Surrogate-model predictions for possibly hypothetical materials (not simulated directly):

ML-DFT-PBEsol run on LaCo2SbN (No. 63) finished: phonon-limited resistivity at 300 K = 62 μΩ cm
ML-DFT-r2SCAN run on manganese (Mn) (No. 213), dilute Ir impurity finished: heat of solution from its element = -1.09 eV
ML-r²SCAN with HSE06 band edges run on LaZn/4H-SiC(0001) Schottky contact (remark: this method failed a lab check) finished: electron barrier = 1.23 eV
ML-DFT-r2SCAN run on AlPd2Bi6 (Pnnm) finished: bulk modulus = 58 GPa
ML-r²SCAN+rVV10 run on BaV6B2O19 (I212121), at 300 K finished: isotopically pure lattice thermal conductivity = 1.39 W/(m K)
ML-r²SCAN+rVV10 run on KScW2O8 (P-3m1) finished: shear modulus = 21.2 GPa
ML-r²SCAN+rVV10 run on AgHg2BSe4 (110) surface (No. 31) finished: ionization energy = 5.53 eV
ML-DFT-r2SCAN run on CaHf2MgV4O16 (C2/m) finished: hole mass = 4.1 m_e